Estimates for ideal, clean interfaces

HfO2(110) (Pca2_1) with a TmAu(100) (Pm-3m) overlayer was studied in ML-r2SCAN+rVV10 (remark: this method failed a lab check: work of separation), where its work of separation equals 2.24 J/m². ZnO(10-10) (P6_3mc) with a Cu(100) (Fm-3m) overlayer was studied in ML-r2SCAN+rVV10 (remark: this method failed a lab check: work of separation), where its work of separation equals 1.69 J/m². Within ML-r2SCAN+rVV10, Pnnm CrB4(100) on I4/mcm Zr2Ni(101) is found to have a work of separation of 5.18 J/m². Within ML-r2SCAN+rVV10, Fm-3m Pb(100) on Pbcn MgNb2O6(110) (remark: this method failed a lab check: work of separation) is found to have a work of separation of 0.47 J/m². Within ML-r2SCAN+rVV10, Co2MnAl(100) (Fm-3m) with a Li(100) (Im-3m) overlayer is found to have a work of separation of 2.36 J/m². Within ML-r2SCAN+rVV10, LaYO3(001) (Pnma) with a HfB2(10-11) (P6/mmm) overlayer (remark: this method failed a lab check: work of separation) is found to have a work of separation of 1.97 J/m². CuZn(110)/TaSi2(10−11) (C40 type) was studied in ML-r2SCAN+rVV10 (remark: this method has passed no lab check, and failed one on pairs that react), where its work of separation equals 2.8 J/m². Pnma Ir3Si4(100) on Fm-3m BaO(100) was studied in ML-r2SCAN+rVV10 (remark: this method failed a lab check: work of separation), where its work of separation equals 1.23 J/m². Within ML-r2SCAN+rVV10, LaZn(110) (Pm-3m) with a Cu2SnTe3(010) (Imm2) overlayer is found to have a work of separation of 1.48 J/m². Within ML-r2SCAN+rVV10, TbTe(100) (Fm-3m) with a LaPd3(110) (Pm-3m) overlayer is found to have a work of separation of 1.91 J/m². Within ML-r2SCAN+rVV10, ZnSiO3(100) (C2/c) with a Pt2Te3(0001) (R-3m) overlayer (remark: this method failed a lab check: work of separation) is found to have a work of separation of 0.49 J/m². Within ML-r2SCAN+rVV10, ZrSe2(0001) (P-3m1) with a ZnGeN2(100) (Pna2_1) overlayer is found to have a work of separation of 0.48 J/m². LiPd(0001) (P-6m2) with an YGa2(0001) (P6/mmm) overlayer was studied in ML-r2SCAN+rVV10, where its work of separation equals 3.4 J/m². Al(111)/LaInO3(010) (orthorhombic perovskite type) was studied in ML-r2SCAN+rVV10 (remark: this method failed a lab check: a work of adhesion's change between two substrates), where its work of separation equals 2.74 J/m². Within ML-r2SCAN+rVV10, CaAg(010) (Cmcm) with a LuRh2(111) (Fd-3m) overlayer is found to have a work of separation of 2.7 J/m². Within ML-r2SCAN+rVV10, Au(111)/CaZrO3(001) (orthorhombic perovskite type) (remark: this method failed a lab check: a work of adhesion's change between two substrates) is found to have a work of separation of 0.86 J/m². Ti3Al(0001) (P6_3/mmc) with a ScNi2(110) (Fd-3m) overlayer was studied in ML-r2SCAN+rVV10, where its work of separation equals 4.3 J/m². Within ML-r2SCAN+rVV10, Pnma TiB(101) on P63/mmc NbSe2(0001) is found to have a work of separation of 2.87 J/m². Within ML-r2SCAN+rVV10, SiSe2(100) (Ibam) with a ScGe(001) (Cmcm) overlayer (remark: this method failed a lab check: work of separation) is found to have a work of separation of 0.39 J/m². Within ML-r2SCAN+rVV10, MoO2(100) (P4_2/mnm) with a Pm(0001) (P6_3/mmc) overlayer is found to have a work of separation of 3.33 J/m². Fm-3m HfN(100) on Pm-3m NbRh3(110) was studied in ML-r2SCAN+rVV10, where its work of separation equals 3.46 J/m². Within ML-r2SCAN+rVV10, Ti3AlC(111) (Pm-3m) with a Pt2B(10-10) (P6_3/mmc) overlayer is found to have a work of separation of 4.99 J/m². CsF(100) (Fm-3m) with a Nb6C5(021) (C2/m) overlayer was studied in ML-r2SCAN+rVV10 (remark: this method failed a lab check: work of separation), where its work of separation equals 0.91 J/m². RhTe(10-10) (P6_3/mmc) with a Ru(10-10) (P6_3/mmc) overlayer was studied in ML-r2SCAN+rVV10, where its work of separation equals 2.39 J/m². P3121 GeO2(10-10) on Pnma LaRhO3(110) was studied in ML-r2SCAN+rVV10, where its work of separation equals 2.25 J/m². LuIr2(100) (Fd-3m) with a Nb5N6(10-10) (P6_3/mcm) overlayer was studied in ML-r2SCAN+rVV10, where its work of separation equals 4.28 J/m². Within ML-r2SCAN+rVV10, I4/m Ti5Se4(100) on I-42d AgAlTe2(101) (remark: this method failed a lab check: work of separation) is found to have a work of separation of 0.45 J/m². Within ML-r2SCAN+rVV10, BaMgF4(010) (Cmc2_1) with a RbNdS2(10-14) (R-3m) overlayer is found to have a work of separation of 0.66 J/m². Cu(100) (Fm-3m) with a HfH2(112) (I4/mmm) overlayer was studied in ML-r2SCAN+rVV10, where its work of separation equals 2.3 J/m². Sn(100)/Ti-ended Ti2SnC(0001) (211 MAX type) was studied in ML-r2SCAN+rVV10 (remark: this method has passed no lab check, and failed one on pairs that react), where its work of separation equals 3.44 J/m². Within ML-r2SCAN+rVV10, LaAlO3(01-12) (R-3c) with a SrZnF4(001) (I4_1/a) overlayer is found to have a work of separation of 1.31 J/m². Rh2P(100) (Fm-3m) with a TaNi2(112) (I4/mmm) overlayer was studied in ML-r2SCAN+rVV10, where its work of separation equals 5.3 J/m².